ML-r2SCAN gives cubic InAuZnSc [#216] a rigidity modulus of 28.0 GPa. ML-r2SCAN gives trigonal Ni9TiGe2 [#164] a rigidity modulus of 94 GPa. ML-r2SCAN gives monoclinic CuTlPTeSe2 [#14] a rigidity modulus of 8.6 GPa. ML-r2SCAN predicts that trigonal Co2Cd12Ca3O18 [#162] has a rigidity modulus of 56 GPa.